| formula | symmetry | functional | onset of direct absorption at 1 per μm [eV] |
|---|---|---|---|
| HoMnPS | C2/m | ML-r2SCAN+rVV10 shifted to the HSE06 gap | 1.71 |
| NiCu$_2$F$_9$ | Cmm2 | ML-r2SCAN+U shifted to the HSE06 gap | 2.31 |
| K$_2$MoTa$_2$O$_9$ | P2$_1$/c | ML-r2SCAN shifted to the HSE06 gap | 4.15 |
| In2GeSe3 | P-1 | ML-r2SCAN+rVV10 shifted to the HSE06 gap | 1.20 |
| RbCaAgSb$_2$O$_6$ | Cmcm | ML-r2SCAN shifted to the HSE06 gap | 2.91 |
| CsH$_3$P$_4$O$_{12}$ | P1 | ML-r2SCAN shifted to the HSE06 gap | 8.45 |
| Ag$_6$ZnS$_4$ | P4$_2$/nmc | ML-r2SCAN shifted to the HSE06 gap | 1.74 |
| (CNS$_3$Br)(CsF$_6$) | P$\bar{1}$ | ML-r2SCAN+rVV10 shifted to the HSE06 gap | 2.43 |
| Li4RuAsO6 | Amm2 | ML-r2SCAN shifted to the HSE06 gap | 2.18 |
| RhInGeBr$_6$ | Amm2 | ML-r2SCAN+rVV10 shifted to the HSE06 gap | 2.07 |
| Mg$_2$Be$_3$Al$_4$O$_{11}$ | P3$_1$12 | ML-r2SCAN shifted to the HSE06 gap | 7.47 |
| KPdBrCl$_6$ | C2 | ML-r2SCAN+rVV10 shifted to the HSE06 gap | 2.31 |
| Mg2AuPN4 | Pmn21 | ML-r2SCAN shifted to the HSE06 gap | 3.08 |
| RbLiRuF$_6$ | P312 | ML-r2SCAN shifted to the HSE06 gap | 2.68 |
| InAg$_2$CuCl$_6$ | P1 | ML-r2SCAN shifted to the HSE06 gap | 2.66 |
| CsAuPo | Pmma | ML-r2SCAN+rVV10 shifted to the HSE06 gap | 1.83 |
| F6 Na2 Th1 | Immm | ML-r2SCAN shifted to the HSE06 gap | 9.24 |
| AgPaCl$_6$ | C2/m | ML-r2SCAN+rVV10 shifted to the HSE06 gap | 3.19 |
| RbTlCuCl$_5$ | C2/c | ML-r2SCAN+U+rVV10 shifted to the HSE06 gap | 1.27 |
| BaZnF4 | Cmc21 | ML-r2SCAN shifted to the HSE06 gap | 8.15 |
| TeY$_2$Se$_4$ | Pnma | ML-r2SCAN+rVV10 shifted to the HSE06 gap | 1.92 |
| H30C15BrN9O9 | P1 | ML-r2SCAN+rVV10 shifted to the HSE06 gap | 4.47 |
| CsRe$_6$S$_8$Br$_3$ | P2$_1$/c | ML-r2SCAN+rVV10 shifted to the HSE06 gap | 2.68 |
| Tl$_2$SnAs$_2$O$_6$ | P$\bar{3}$m1 | ML-r2SCAN+rVV10 shifted to the HSE06 gap | 3.75 |